Estimated by a model fitted to DFT

estimated HSE gives a defect pair of a substitutional rhenium atom and a substitutional tellurium atom in diamond cubic Si (remark: shallow levels aren't counted) an ε(1+/2+) − Ev of 0.55 eV.

ML-predicted HSE gives a defect pair of substitutional lutetium on the zinc site and substitutional tin on the zinc site in wurtzite ZnO (space group P6₃mc, no. 186) (remark: shallow levels aren't counted) an ε(2+/3+) − Ev of 1.92 eV.

surrogate HSE gives a defect pair of substitutional carbon on the oxygen site and interstitial oxygen in alpha-quartz SiO₂ (space group P3₂21, no. 154) a binding energy Eb (C_{O}⁰ + Oᵢ¹⁻ ⇌ (C_{O}–Oᵢ)¹⁻, positive means attraction) of 3.53 eV.

surrogate HSE predicts that a defect pair of substitutional chlorine on the oxygen site and substitutional nitrogen on the oxygen site in zircon-type ZrSiO₄ (remark: shallow levels aren't counted) has an Ec − ε(1+/2+) of 5.06 eV.

ML-predicted HSE predicts that diffusion of the Ta_{Cd}-V_{Cd} complex in CdTe (space group F4̄3m, no. 216) (zinc-blende, 2- charge state) has a migration barrier of 1.5 eV.

surrogate HSE predicts that a defect pair of substitutional cadmium on the cerium site and the hydrogen interstitial in fluorite CeO₂ has a binding energy Eb (neutral defects, positive means attraction) of 3.23 eV.

estimated HSE gives As on Al's site next to Li on Al's site in α-Al2O3 (space group R-3c) a binding energy Eb (As_{Al}²⁺ + Li_{Al}¹⁻ ⇌ (As_{Al}–Li_{Al})¹⁺, positive means attraction) of 1.34 eV.

surrogate HSE predicts that a defect pair of substitutional lithium on the yttrium site and substitutional scandium on the yttrium site in cubic Y₂O₃ has a binding energy Eb (Li_{Y}¹⁺ + Sc_{Y}⁰ ⇌ (Li_{Y}–Sc_{Y})¹⁺, positive means attraction) of 0.49 eV.